Q: What does ML-r²SCAN give for orthorhombic Pr<sub>2</sub>HfS<sub>5</sub> (Pnma)?
A: The effective mass of electrons is 0.72 m_e.

Task: estimate the ML-r2SCAN, without spin-orbit coupling, over all directions result for orthorhombic NaTeCN (Pnma).
Answer: effective mass of electrons 1.08 m_e

Q: What does ML-r2SCAN+rVV10 give for monoclinic K<sub>2</sub>Cu<sub>2</sub>PaTe<sub>4</sub> (C2/m)?
A: The effective mass of electrons is 3.5 m_e.

Q: What does ML-r2SCAN+rVV10 give for monoclinic C<sub>6</sub>H<sub>5</sub>S<sub>2</sub>As (P2<sub>1</sub>/c)?
A: The effective mass of electrons is 2.60 m_e.

Q: What does ML-r2SCAN+rVV10 give for DyBe3CN2F7 (P21/c)?
A: The effective mass of electrons is 4.0 m_e.

Q: What does ML-r2SCAN, without spin-orbit coupling, over all directions give for triclinic PbAl<sub>2</sub>Sb<sub>2</sub>O<sub>7</sub> (P-1)?
A: The effective mass of electrons is 0.83 m_e.

Q: What does ML-r²SCAN give for orthorhombic Rb<sub>2</sub>Mn<sub>2</sub>CoS<sub>4</sub> (Cccm)?
A: The effective mass of electrons is 5.3 m_e.

Q: What does ML-r²SCAN give for BaZnP2O7 (P-1)?
A: The effective mass of electrons is 0.53 m_e.

Task: estimate the ML-r2SCAN+rVV10 result for tetragonal BaAl<sub>2</sub>Se<sub>4</sub> (I4/m).
Answer: effective mass of electrons 0.57 m_e

Task: estimate the ML-r2SCAN+U result for monoclinic NaAlSn<sub>3</sub>O<sub>8</sub> (Cm).
Answer: effective mass of electrons 0.33 m_e

Q: What does ML-r²SCAN give for hexagonal PdW<sub>4</sub>S<sub>8</sub> (P6<sub>3</sub>mc)?
A: The effective mass of electrons is 1.91 m_e.

Task: estimate the ML-r2SCAN+rVV10 result for hexagonal Nb<sub>8</sub>In<sub>8</sub>Mo<sub>7</sub>WO<sub>56</sub> (P6<sub>3</sub>/mmc).
Answer: effective mass of electrons 3.3 m_e